However they are worded, all statements below give machine-learned estimates of the named method's results, not calculations or measurements. Some random noise has been added.

For an overlayer of Ag(111) on Ta-terminated TaB2(0001) (aluminium diboride type) with 5.2e14 Ti atoms per square centimetre at the buried interface (remark: this method has passed no lab check, and failed one on pairs that react), the relaxed work of separation (cost per unit area of detaching the film, with the impurity on the more favourable face) expected from surrogate r²SCAN+rVV10 is about 3.73 J/m2.
We consider PtSi(011) (MnP type) covered first with 2.6 atoms of Cl per square nanometre and then with Tl(0001) (remark: not checked against measurements), for which the surrogate r²SCAN work of separation (relaxed separated slabs minus the joined interface, per unit area, with the impurity on its preferred side) is 0.63 J/m2.
Modelling the RuAl(110)/SrHfO3(001) (orthorhombic perovskite type) stack with 7.4e14 Al atoms per square centimetre between the layers (remark: this method failed a lab check: a work of adhesion's change between two substrates) with surrogate r²SCAN+rVV10, one finds that the work of separation (relaxed separated slabs minus the joined interface, per unit area, with the impurity on its preferred side) is 2.1 J/m2.
We report the surrogate r²SCAN relaxed work of separation (cost per unit area of detaching the film, with the impurity on the more favourable face) for Rh(001) on MgGa2O4(001) (spinel type) with 7.2 atoms of S per square nanometre trapped beneath the film (remark: not checked against measurements) as about 0.2 J/m2.
